Properties predicted by machine learning for possibly hypothetical materials (not calculations).

[ML-r2SCAN with HSE06 band edges] ErBi on β-Ga2O3(-201) (remark: this method failed a lab check; 4f levels left out): n-type SBH = -0.20 eV
[ML-r2SCAN with HSE06 band edges] CuS on InGaP2(110) (remark: this method failed a lab check): n-type SBH = 0.92 eV
[ML-r2SCAN with HSE06 band edges] TaRu on 6H-SiC(000-1) (remark: this method failed a lab check): n-type SBH = 1.01 eV
[ML-r2SCAN with HSE06 band edges] V on 6H-SiC(0001) (remark: this method failed a lab check): n-type SBH = 0.76 eV
[ML-r2SCAN with HSE06 band edges] MoNi3 on BeTe(001) (remark: this method failed a lab check): n-type SBH = 2.19 eV
[ML-r2SCAN with HSE06 band edges] Mo on c-BN(001) (remark: this method failed a lab check): n-type SBH = 3.43 eV
[ML-r2SCAN with HSE06 band edges] TiIr3 on Si(111) (remark: this method failed a lab check): n-type SBH = 0.62 eV
[ML-r2SCAN with HSE06 band edges] Ru2P on β-Ga2O3(100) (remark: this method failed a lab check): n-type SBH = 0.78 eV
[ML-r2SCAN with HSE06 band edges] HfGe on Ga2AsSb(110) (remark: this method failed a lab check): n-type SBH = 0.03 eV
[ML-r2SCAN with HSE06 band edges] PdSn3 on N-terminated diamond(110) (remark: this method failed a lab check): n-type SBH = 2.24 eV
[ML-r2SCAN with HSE06 band edges] Hf3Rh5 on 3C-SiC(100) (remark: this method failed a lab check): n-type SBH = 0.71 eV
[ML-r2SCAN with HSE06 band edges] Pd on ZnO(000-1) (remark: this method failed a lab check): n-type SBH = 0.64 eV
[ML-r2SCAN with HSE06 band edges] NbS on Ge(100) (remark: this method failed a lab check): n-type SBH = 0.51 eV
[ML-r2SCAN with HSE06 band edges] ScNi2Ga on InGaAs2(001) (remark: this method failed a lab check): n-type SBH = -0.34 eV
[ML-r2SCAN with HSE06 band edges] ZrRu2 on SiGe(001) (remark: this method failed a lab check): n-type SBH = 0.55 eV
[ML-r2SCAN with HSE06 band edges] TiPdGe on AlN(10-10) (remark: this method failed a lab check): n-type SBH = 2.57 eV
[ML-r2SCAN with HSE06 band edges] ScGa3 on InGaP2(001) (remark: this method failed a lab check): n-type SBH = 0.59 eV
[ML-r2SCAN with HSE06 band edges] CaBi2 on GaAs(100) (remark: this method failed a lab check): n-type SBH = 0.45 eV
[ML-r2SCAN with HSE06 band edges] Hf3Rh5 on InGaP2(110) (remark: this method failed a lab check): n-type SBH = 0.78 eV
[ML-r2SCAN with HSE06 band edges] NiSi on β-Ga2O3(100) (remark: this method failed a lab check): n-type SBH = 0.26 eV
[ML-r2SCAN with HSE06 band edges] Y2In on InP(100) (remark: this method failed a lab check): n-type SBH = 0.02 eV
[ML-r2SCAN with HSE06 band edges] Ti3Au on 6H-SiC(0001) (remark: this method failed a lab check): n-type SBH = 0.76 eV
[ML-r2SCAN with HSE06 band edges] Dy on β-Ga2O3(100) (remark: this method failed a lab check; 4f levels left out): n-type SBH = 0.06 eV
[ML-r2SCAN with HSE06 band edges] TiIr on ZnSe(110) (remark: this method failed a lab check): n-type SBH = 0.77 eV
[ML-r2SCAN with HSE06 band edges] FeGe on Si(001) (remark: this method failed a lab check): n-type SBH = 0.47 eV
[ML-r2SCAN with HSE06 band edges] ScSb on c-BN(001) (remark: this method failed a lab check): n-type SBH = 3.39 eV
[ML-r2SCAN with HSE06 band edges] Ca5Au2 on diamond(100) (remark: this method failed a lab check): n-type SBH = 4.34 eV
[ML-r2SCAN with HSE06 band edges] WIr on α-Ga2O3(0001) (remark: this method failed a lab check): n-type SBH = 0.98 eV
[ML-r2SCAN with HSE06 band edges] VIr3 on ZnO(10-10) (remark: this method failed a lab check): n-type SBH = -0.06 eV
[ML-r2SCAN with HSE06 band edges] LaH2 on diamond(110) (remark: this method failed a lab check): n-type SBH = 4.10 eV
[ML-r2SCAN with HSE06 band edges] Cr3Ga on GaAs(100) (remark: this method failed a lab check): n-type SBH = 0.68 eV
[ML-r2SCAN with HSE06 band edges] Ta2AlC on InGaP2(110) (remark: this method failed a lab check): n-type SBH = 0.55 eV